Neural-network predictions for possibly hypothetical materials:

Crystal  Symmetry  Theory  Formation energy [eV per atom]
InRu6ScZr6  I-42m  ML-r²SCAN  -0.62
La2Rh3Ru  R-3m  ML-r²SCAN  -0.57